Surrogate-model predictions

With ML-predicted r2SCAN+rVV10, we obtain for NbRh3(111) [Pm-3m] deposited on LuRh2(111) [Fd-3m] a work of separation W_sep of 4.53 J m-2.
With ML-predicted r2SCAN+rVV10, we obtain for the PdCoO2(01−12)–Sc(0001) interface (remark: this method has passed no lab check, and failed one on pairs that react) a work of separation W_sep of 4.17 J m-2.